Estimates for ideal, clean interfaces

## bcc W(110) on NbSe3(10-1)
ML-r²SCAN+rVV10 results
work of separation: 2 J/m²

## Pd2Si(0001) on PtIn2(111)
ML-r²SCAN+rVV10 results
work of separation: 2 J/m²

## ε-GaSe(0001) on MnPS3(001)
ML-r²SCAN+rVV10 results
work of separation: 0.2 J/m²

## ScGe(001) on NdOCl(001)
ML-r²SCAN+rVV10 results
remark: this method failed a lab check: work of separation
work of separation: 0.5 J/m²